Estimated by a model fitted to DFT

zinc-blende carborundum, (Sc_{C}–P_{Si}) defect complex | ML-HSE06 | binding energy (positive if they attract) (between neutral defects): 2.23 eV